Estimated by a model fitted to DFT

Compound; Functional; Remark; Work of separation [J/m^2]
hexagonal niobium nitride (101̄0) on a tetragonal strontium disulfide (112) substrate; estimated r²SCAN+rVV10; this method failed a lab check: work of separation; 0.9
rhombohedral RbDyO₂(101̄4) on a cubic beryllium sulfide (110) substrate; estimated r²SCAN+rVV10; -; 0.9
cubic LaPd₃(110) on a rhombohedral thallium bismuth sulfide (101̄4) substrate; estimated r²SCAN+rVV10; this method failed a lab check: work of separation; 1.7
I4/mcm Ta2Ni(101) on Pm-3m ScPd3(100); estimated r²SCAN+rVV10; -; 4.3